Surrogate-model predictions

- wurtzite AlN, Ge on Al's site next to P on Al's site: ML-estimated HSE06 binding energy of the +1 complex 0.38 eV
- cubic ZnS, N on the S sublattice with the Ge_Zn substitutional defect as its nearest neighbour: estimated HSE06 complex binding energy for total charge +1 1.68 eV